ML estimates for real and hypothetical materials (not first-principles results)

compound  space group  functional  remark  predicted band-gap energy [eV]
K2TbSbTe4  R3  ML-HSE  4f levels left out  1.81
BaHgS2  No. 1  ML-HSE  -  2.80
Na2YbGa12WO21  No. 14  ML-HSE  -  0.49
PrCdB5O10  P21/c  ML-HSE  4f levels left out  6.37
Zr2Si2SbTe  No. 11  ML-HSE  -  0.00
C14H10N4O4  P-1  ML-HSE  -  2.96
Ra3Mo2O6N2  No. 166  ML-HSE  -  4.45
InMoH2I6Br2  P1  ML-HSE  -  1.84
YMg2ScO5  P2/c  ML-HSE  -  5.53
VMo2AsO11  No. 166  ML-HSE  -  2.71
Tl3VO4  No. 121  ML-HSE  -  3.12
Eu3Mg2ZnF15  No. 15  ML-HSE  -  4.27
Cs2SeO3  No. 31  ML-HSE  -  5.58
CaSc2HfN4  P2/m  ML-HSE  -  0.93
YAgAuAl  F-43m  ML-HSE  -  0.00
Rb4Be2Al4SiAs4O18  No. 5  ML-HSE  -  5.59
SrCr3Co2Hg3Pd  No. 99  ML-HSE  -  0.00
Fr3UF7  No. 8  ML-HSE06+D3  -  3.62
Mg4SiO6  No. 166  ML-HSE  -  6.42
AcTcH9  No. 194  ML-HSE  -  0.00
KLi2YSb2  P-3m1  ML-HSE  -  0.63
Mg30AlZnO32  No. 123  ML-HSE  -  0.23
NaNbGaS4  P1  ML-HSE  -  1.10
Ba3Sr3Sb2N2  No. 166  ML-HSE  -  1.11
Li2HfO3  No. 15  an ML model of an optimally tuned hybrid with spin-orbit coupling  -  7.20
ZnSnO3  No. 161  ML-HSE  -  3.13
Mg6Bi3As  C2/c  ML-G0W0 with spin-orbit coupling  -  0.79
Sr4SeS3O16  No. 14  ML-HSE  -  5.81
Ta2Nb3VN10  No. 63  ML-DD-RSH-CAM  -  1.32
Na2CS3  No. 15  ML-DD-RSH-CAM  -  3.94
LiAsSe  Cmc21  ML-GW (G0W0 from HSE06)  -  1.64
CoOsSiP7  No. 7  ML-HSE  -  1.13